{"formula": "tetragonal Ag2MgGeSe4", "sg": "I-4", "case": "Sb(Ge) defect", "xc": "ML-r²SCAN with HSE06 band edges", "remark": "further charges may be stable", "ε(0/1-) − E_v [eV]": 1.38}
{"formula": "orthorhombic K2PdO2", "sg": "Immm", "case": "H(i) defect", "xc": "ML-DD-RSH-CAM", "remark": "further charges may be stable", "ε(0/1-) − E_v [eV]": 3.46}